Estimates, from a fitted model

Columns: ML-estimated lattice thermal conductivity [W/(m K)]; ML-estimated average atomic volume [Å³]
CrGeS3: 6.2 19.46
LaVHg: 3.39 23.7
AlCuAs2: 8.7 19.27
CeMnSb2: 2.51 25.8
CaCuTe: 2.28 24.2
BaCo2P0.75As1.25: 5.6 19.14
BrRh2As2: 4.28 18.26
BMnSn: 8.3 13.25
Ag3SiP7: 1.71 19.04
Ag2HgSnTe4: 0.51 32.4
CuBiAsSe: 1.51 23.8
InCu0.55Ag0.45Te2: 2.04 31.0
HfPt2S6: 15.5 19.86
SiSbSe3: 1.36 26.5
V0.87Ta0.4Ni0.6As: 7.9 14.25
SrCa2Tb3Sb5: 1.54 30.7
Er2GaAs2: 2.66 22.6
Zn2ReTe3Se: 1.98 26.6
LuRuBi: 3.77 22.0
Ag11SbS7: 0.198 20.5
cubic Ca0.98Fe3.94Rh0.06Sb12.08 (Im-3, No. 204): 1.57 22.4
La3AlZn13S10Se9: 2.47 22.0
MgAgP: 1.78 17.99
Cu0.7Ag0.3InTe2: 2.10 30.5